Surrogate-model predictions

## Pm-3m PrB6(111) on P63/mmc Be(0001)
ML-r²SCAN+rVV10 results
work of separation: 2.18 J/m²

## Ga(111) [Cmce] with a Nb5Te4(110) [I4/m] overlayer
ML-r²SCAN+rVV10 results
work of separation: 0.87 J/m²

## Al(111) on a Ti-terminated PbTiO3(100) substrate
ML-r²SCAN+rVV10 results
remark: this method failed a lab check: a work of adhesion's change between two substrates
work of separation: 1.27 J/m²

## Cu6Sn5(110) [C2/c] with a LuPd(110) [Pm-3m] overlayer
ML-r²SCAN+rVV10 results
work of separation: 2.49 J/m²

## P63/mmc Lu(0001) on Pnma Co2Si(101)
ML-r²SCAN+rVV10 results
work of separation: 4.3 J/m²

## BaPd(010) [Cmcm] with a TaN(11-20) [P-62m] overlayer
ML-r²SCAN+rVV10 results
work of separation: 1.6 J/m²

## Pnma Sn2S3(001) on P-1 HfZrO4(001) [baddeleyite (001)]
ML-r²SCAN+rVV10 results
work of separation: 0.57 J/m²

## Bi4Se3(0001) [R-3m] with a Bi2Ru2O7(111) [Fd-3m] overlayer
ML-r²SCAN+rVV10 results
work of separation: 0.67 J/m²